1. β-wolfram, dilute Y solute: ML-DFT (r2SCAN) ΔH_sol (elemental solute reference) 2.91 eV
2. Ir in Fm-3m, dilute Ru solute: ML-DFT (r2SCAN) ΔH_sol (elemental solute reference) -0.16 eV
3. Pd in I-43m, dilute In solute: ML-DFT (r2SCAN) ΔH_sol (elemental solute reference) -1.99 eV
4. Ru in Fm-3m, dilute Zr solute: ML-DFT (r2SCAN) ΔH_sol (elemental solute reference) -0.72 eV
5. bcc calcium metal, dilute Cu solute: ML-DFT (r2SCAN) ΔH_sol (elemental solute reference) 0.72 eV
6. Sb in I4/mmm, dilute Sc solute: ML-DFT (r2SCAN) ΔH_sol (elemental solute reference) -1.26 eV
7. metallic rhodium (Rh), dilute Mg solute: ML-DFT (r2SCAN) ΔH_sol (elemental solute reference) -0.83 eV
8. elemental iron (Fe) in I-43m, no. 217, dilute Sn solute: ML-DFT (r2SCAN) ΔH_sol (elemental solute reference) 0.69 eV
9. gold (Au) in P63/mmc, no. 194, dilute Al solute: ML-DFT (r2SCAN) ΔH_sol (elemental solute reference) -0.83 eV
10. Ta in Im-3m, dilute Zr solute: ML-DFT (r2SCAN) ΔH_sol (elemental solute reference) 0.67 eV
11. platinum (Pt), dilute Bi solute: ML-DFT (r2SCAN) ΔH_sol (elemental solute reference) 0.38 eV
12. elemental bismuth (Bi) in R-3m, no. 166, dilute Pt solute: ML-r2SCAN+rVV10 ΔH_sol (elemental solute reference) 0.73 eV
13. Nb in Im-3m, dilute W solute: ML-DFT (r2SCAN) ΔH_sol (elemental solute reference) -0.05 eV
14. manganese metal (Mn) in Im-3m, no. 229, dilute Mo solute: ML-DFT (r2SCAN) ΔH_sol (elemental solute reference) 0.21 eV
15. La in Fm-3m, dilute P solute: ML-DFT (r2SCAN) ΔH_sol (elemental solute reference) -2.30 eV